Values estimated by a neural network (not simulated directly).

With ML-r2SCAN meta-GGA, we obtain for C7 Mo4 Ni1 V6 in Cmcm a plasma frequency of 2.86 eV.

Calculations on Ba3 Mg1 O8 Tc2(110) in P4mm (from the bulk band edges) with ML-r2SCAN+U yield an ionization energy of 4.49 eV.

With ML-r2SCAN meta-GGA, we obtain for Fe4 Ga1 Ni5(001) in C2/m a work function of 4.49 eV.

Calculations on a-Si₀.₅₁Al₀.₂₇Y₀.₂₂O₁.₀₄₈N₀.₄₇₁ with ML-r2SCAN meta-GGA (remark: a learned potential made the glass) yield a formation energy of -2.54 eV/atom.

With ML-r2SCAN+rVV10, we obtain for a-Ga₁₄Se₈₆ (remark: a learned potential made the glass) a Young's modulus of 16.0 GPa.

Calculations on CaCr4Ni2Ru11 in Pmma with ML-r2SCAN meta-GGA yield a predicted band gap of 0.00 eV.

With ML-r2SCAN meta-GGA, we obtain for Li2 O3 Ti3 in Pmma a predicted band gap of 0.00 eV.

Calculations on Ba1 Mn10 S6 Se6 Sr1 in P-1 with ML-r2SCAN+rVV10 and PBEsol+U yield an electronic permittivity of 7.77.